A fitted model's guesses for possibly hypothetical materials.

## rhombohedral Bi₂Cr₃O₁₂ in R-3
ML-r²SCAN results
predicted Eg: 2.20 eV

## amorphous silicon-arsenic-tellurium-selenium (13 at.% Si, 3 at.% As, 67 at.% Te and 17 at.% Se)
ML-r2SCAN+D3 results
remark: a learned potential made the glass
formation energy: 0.00 eV/atom

## tetragonal Y₃Te₄ in I4/mmm
ML-HSE results
predicted Eg: 0.00 eV

## CaPt6B4 in P6/mmm
ML-r2SCAN, quasi-harmonic to first order results
r2SCAN-calculated average linear thermal expansivity at T = 300 K: 8.7 ppm/K